Surrogate-model predictions

estimated HSE06 gives a defect pair of gallium incorporated on the fluorine sublattice and silicon incorporated on the calcium sublattice in fluorite calcium fluoride (remark: shallow levels aren't counted) a transition level above valence band (-1/-2) of 8.73 eV. ML-estimated HSE06 predicts that a defect pair of arsenic incorporated on the oxygen sublattice and the hydrogen interstitial in baddeleyite-type hafnium oxide has a binding energy (positive if they attract) (between neutral defects) of 4.01 eV. ML-estimated HSE06 gives a defect pair of oxygen incorporated on the nitrogen sublattice and tantalum incorporated on the aluminum sublattice in wurtzite aluminum nitride [P6$_{3}$mc] a binding energy (positive if they attract) (Fermi level at mid-gap) of -1.36 eV. estimated HSE06 predicts that a defect pair of silicon incorporated on the aluminum sublattice and the carbon interstitial in alpha-alumina has a binding energy (positive if they attract) (Si_Al(+1) + C_i(+1) → Si_Al–C_i(+2)) of -0.07 eV. ML-predicted HSE06 predicts that a defect pair of calcium incorporated on the gallium sublattice and strontium incorporated on the gallium sublattice in cubic gallium antimonide has a binding energy (positive if they attract) (Fermi level at the valence band's top) of 0.01 eV. ML-predicted HSE06 predicts that B on C's site next to F on C's site in C [Fd-3m] has a binding energy (positive if they attract) (B_C(-1) + F_C(+2) → B_C–F_C(+1)) of 4.2 eV. surrogate HSE06 predicts that a defect pair of gallium incorporated on the hafnium sublattice and scandium incorporated on the hafnium sublattice in monoclinic ordered Hf$_{0.5}$Zr$_{0.5}$O$_{2}$ [Pc] (ordered alloy) has a binding energy (positive if they attract) (Fermi level at the conduction band's bottom) of -0.3 eV. ML-HSE06 predicts that a defect pair of magnesium incorporated on the titanium sublattice and sulfur incorporated on the oxygen sublattice in rutile titanium dioxide [P4$_{2}$/mnm] (remark: shallow levels aren't counted) has a transition level above valence band (0/-2) of 1.68 eV. ML-predicted HSE06 gives a defect pair of boron incorporated on the zinc sublattice and lithium incorporated on the zinc sublattice in wurtzite zinc oxide a binding energy (positive if they attract) (B_Zn(+1) + Li_Zn(-1) → B_Zn–Li_Zn(0)) of 0.63 eV. estimated r2SCAN predicts that migration of the tellurium interstitial in hexagonal lanthanum oxide (charge state +2) has a migration barrier of 1.09 eV. ML-estimated HSE06 predicts that a defect pair of gallium incorporated on the copper sublattice and zinc incorporated on the copper sublattice in cuprite (cuprous oxide) (remark: shallow levels aren't counted) has a transition level above valence band (+2/+1) of 0.69 eV. ML-estimated HSE06 predicts that a defect pair of strontium incorporated on the molybdenum sublattice and the manganese interstitial in 2H-molybdenum disulfide has a binding energy (positive if they attract) (Sr_Mo(-1) + Mn_i(+2) → Sr_Mo–Mn_i(+1)) of 1.48 eV. estimated r2SCAN predicts that migration of the tin interstitial in zinc-blende gallium arsenide (charge state +4) has a migration barrier of 1.89 eV. surrogate HSE06 gives a defect pair of aluminum incorporated on the zinc sublattice and sodium incorporated on the zinc sublattice in monoclinic IGZO [P2/m] (ordered alloy) a binding energy (positive if they attract) (Al_Zn(+1) + Na_Zn(0) → Al_Zn–Na_Zn(+1)) of 0.16 eV. estimated HSE06 predicts that F on C's site next to O on C's site in 4H-SiC [P63mc] (remark: shallow levels aren't counted) has a transition level above valence band (+2/+1) of 1.56 eV. ML-r2SCAN gives migration of the gallium interstitial in orthorhombic yttrium fluoride (charge state +3) a migration barrier of 1.56 eV. ML-estimated r2SCAN gives P migration by the vacancy mechanism in ZrN [Fm-3m] (rock-salt, on N's site, paired with a vacancy of N) a migration barrier of 4.06 eV. ML-HSE06 gives a defect pair of the chlorine interstitial and the manganese interstitial in tetragonal germanium dioxide (remark: shallow levels aren't counted) a transition level above valence band (+1/0) of 2.77 eV. surrogate HSE06 gives a defect pair of niobium incorporated on the zinc sublattice and phosphorus incorporated on the zinc sublattice in cubic zinc sulfide (remark: shallow levels aren't counted) a transition level above valence band (+2/0) of 1.78 eV. estimated HSE06 predicts that a defect pair of aluminum incorporated on the gallium sublattice and manganese incorporated on the gallium sublattice in β-gallium oxide (remark: shallow levels aren't counted) has a transition level above valence band (+2/+1) of 0.54 eV. ML-predicted HSE06 gives a defect pair of zinc incorporated on the gallium sublattice and the nickel interstitial in alpha-gallium nitride (remark: shallow levels aren't counted) a transition level above valence band (0/-1) of 2.48 eV. surrogate HSE06 gives a defect pair of gallium incorporated on the nitrogen sublattice and sodium incorporated on the silicon sublattice in β-silicon nitride a binding energy (positive if they attract) (Fermi level at the valence band's top) of 6.53 eV. ML-estimated HSE06 gives Ca on In's site next to Ge on In's site in bixbyite In2O3 [Ia-3] (remark: shallow levels aren't counted) a transition level above valence band (+1/0) of 0.47 eV. ML-estimated HSE06 predicts that a defect pair of gallium incorporated on the zinc sublattice and the oxygen interstitial in sphalerite zinc selenide has a binding energy (positive if they attract) (Ga_Zn(+1) + O_i(0) → Ga_Zn–O_i(+1)) of 0.15 eV.